* Ti3TaGa2C2 (P3m1): ML-r²SCAN phonon-limited resistivity at 300 K 20 μΩ cm
* calcium ruthenium gallium germanide Ca2RuGa4Ge2 (I4/mmm): ML-r²SCAN phonon-limited resistivity at 300 K 52 μΩ cm
* intermetallic ThPtGa (P-62m): ML-PBEsol+SOC phonon-limited resistivity at 300 K 44 μΩ cm
* C3Hf5N2 (R-3m): ML-r²SCAN phonon-limited resistivity at 300 K 13 μΩ cm
* TiCoB3 (Cmcm): ML-r²SCAN phonon-limited resistivity at 300 K 16 μΩ cm
* scandium cobalt nickel carbide ScCoNi2C (P4/mmm): ML-r²SCAN phonon-limited resistivity at 300 K 30 μΩ cm
* lanthanum palladium antimonide La2Pd2Sb (P4/mbm): ML-r²SCAN phonon-limited resistivity at 300 K 60 μΩ cm
* intermetallic RhPd2Zn5 (I4/mmm): ML-PBEsol+SOC phonon-limited resistivity at 300 K 9 μΩ cm
* La4InAg7Bi3 (Fmmm): ML-r²SCAN phonon-limited resistivity at 300 K 84 μΩ cm
* dicobalt germanide (P-62m): ML-PBEsol phonon-limited resistivity at 300 K 45 μΩ cm
* intermetallic HoYZn (Pnma): ML-r²SCAN phonon-limited resistivity at 300 K 93 μΩ cm
* uranium zirconium carbide UZr2C3 (Fddd): ML-r²SCAN phonon-limited resistivity at 300 K 40 μΩ cm